Estimated by a model fitted to DFT

Calculations on cubic AlAs(110)/tetragonal AgLaOS(001) with ML-predicted r²SCAN+rVV10 yield a work per unit area to separate the interface into two free surfaces of 1.03 J m⁻².
Calculations on tetragonal TaO2(110)/rhombohedral MgB9N(10-11) with ML-predicted r²SCAN+rVV10 (remark: this method failed a lab check: work of separation) yield a work per unit area to separate the interface into two free surfaces of 2.56 J m⁻².
Calculations on trigonal Tm2O2S(0001)/orthorhombic LaOS(111) with ML-predicted r²SCAN+rVV10 yield a work per unit area to separate the interface into two free surfaces of 0.73 J m⁻².
With ML-predicted r²SCAN+rVV10, we obtain for Sb2O3(100) with a Pt(001) overlayer (remark: this method failed a lab check: a work of adhesion's change between two substrates) a reversible work per unit area to separate the interface into two free surfaces of 0.98 J m⁻².
Calculations on P212121 Ag2SiO3(010) on Pnnm RuSb2(110) with ML-predicted r²SCAN+rVV10 yield a work per unit area to separate the interface into two free surfaces of 1.36 J m⁻².
With ML-predicted r²SCAN+rVV10, we obtain for C2/m Nb6C5(021) on Cmmm Nb5B6(010) a work per unit area to separate the interface into two free surfaces of 3.76 J m⁻².
Calculations on tetragonal Hf2Ge(211)/bcc Cr(110) with ML-predicted r²SCAN+rVV10 yield a work per unit area to separate the interface into two free surfaces of 3.37 J m⁻².
With ML-predicted r²SCAN+rVV10, we obtain for cubic CoSi2(111)/cubic NaF(100) (remark: this method failed a lab check: work of separation) a work per unit area to separate the interface into two free surfaces of 0.49 J m⁻².
Calculations on cubic LaH2(110)/cubic BaZrO3(110) with ML-predicted r²SCAN+rVV10 (remark: this method failed a lab check: work of separation) yield a work per unit area to separate the interface into two free surfaces of 1.41 J m⁻².
Calculations on zircon-type GdVO4(110)/rhombohedral LiRhO2(0001) with ML-predicted r²SCAN+rVV10 yield a work per unit area to separate the interface into two free surfaces of 0.75 J m⁻².
Calculations on P63/mmc Pr(0001) on R-3m Bi4Se3(0001) with ML-predicted r²SCAN+rVV10 yield a work per unit area to separate the interface into two free surfaces of 2.14 J m⁻².
With ML-predicted r²SCAN+rVV10, we obtain for Ta3N5(110) with a Cu(111) overlayer (remark: this method failed its lab check) a reversible work per unit area to separate the interface into two free surfaces of 1.54 J m⁻².
With ML-predicted r²SCAN+rVV10, we obtain for tetragonal V3B2(201)/hexagonal Hf5Ge3(10-10) a work per unit area to separate the interface into two free surfaces of 4.71 J m⁻².
With ML-predicted r²SCAN+rVV10, we obtain for Heusler Co2MnGe(100)/fcc Rh(100) a work per unit area to separate the interface into two free surfaces of 5.1 J m⁻².
Calculations on tetragonal FeNi(100)/tetragonal KN3(112) with ML-predicted r²SCAN+rVV10 (remark: this method failed a lab check: work of separation) yield a work per unit area to separate the interface into two free surfaces of 0.58 J m⁻².
Calculations on tetragonal TiAl3(001)/delafossite PtCoO2(01-12) with ML-predicted r²SCAN+rVV10 yield a work per unit area to separate the interface into two free surfaces of 3.66 J m⁻².
With ML-predicted r²SCAN+rVV10, we obtain for orthorhombic AuSn4(010)/tetragonal RbN3(001) (remark: this method failed a lab check: work of separation) a work per unit area to separate the interface into two free surfaces of 0.45 J m⁻².
Calculations on LaPO4(010) with a Hf(0001) overlayer with ML-predicted r²SCAN+rVV10 (remark: this method failed a lab check: a work of adhesion's change between two substrates) yield a reversible work per unit area to separate the interface into two free surfaces of 1.03 J m⁻².
With ML-predicted r²SCAN+rVV10, we obtain for Pcca BiGaO3(001) on C2221 Y3TaO7(010) a work per unit area to separate the interface into two free surfaces of 1.36 J m⁻².
With ML-predicted r²SCAN+rVV10, we obtain for hexagonal Pd2Si(11-21)/fcc Al(111) a work per unit area to separate the interface into two free surfaces of 2.69 J m⁻².
With ML-predicted r²SCAN+rVV10, we obtain for WC-type ZrTe(10-10)/grossite CaAl4O7(11-1) (remark: this method failed a lab check: work of separation) a work per unit area to separate the interface into two free surfaces of 0.29 J m⁻².
With ML-predicted r²SCAN+rVV10, we obtain for tetragonal NbAs(101)/monoclinic TaSe3(001) a work per unit area to separate the interface into two free surfaces of 1.34 J m⁻².
With ML-predicted r²SCAN+rVV10, we obtain for monoclinic TaSb2(20-1)/A15 Nb3Au(100) a work per unit area to separate the interface into two free surfaces of 2.72 J m⁻².
With ML-predicted r²SCAN+rVV10, we obtain for C2/m Ga2O3(100) on Pnma MoO3(100) a work per unit area to separate the interface into two free surfaces of 0.19 J m⁻².